Formula	Symmetry	Theory	Formation energy [eV atom⁻¹]
Nb₄Zn₃Si₆AgPt₂	No. 123	ML-r²SCAN+rVV10	-0.47
NaCoPtO4	Imma	ML-r2SCAN	-1.21
CuSnHAu12	P4/nmm	ML-r2SCAN	0.04
PaAl₂GaBr₆Cl₆	No. 15	ML-r²SCANh	-1.61